Machine-learning estimates, not calculations

ML-HSE06 predicts that a complex of In substituting for Hf and a N interstitial in monoclinic HfO2 in P21/c (remark: shallow levels aren't counted) has an energy of the 0/-2 transition above the valence band top of 2.89 eV.

ML-estimated HSE06 predicts that one Al atom in place of a host C atom in the first coordination shell of P at a site normally held by Si in 4H-SiC has a binding energy evaluated at the valence band's top of 0.11 eV.

estimated HSE06 predicts that a single F interstitial with a single Sn atom replacing Zr as its nearest neighbour in monoclinic ZrO2 (remark: shallow levels aren't counted) has a (-1/-3) level measured from the valence band maximum of 4.22 eV.

estimated HSE06 predicts that interstitial Be next to interstitial N in hexagonal GaN has a defect-pair binding energy for Be_i(+2) + N_i(-1) → Be_i–N_i(+1) of 2.66 eV.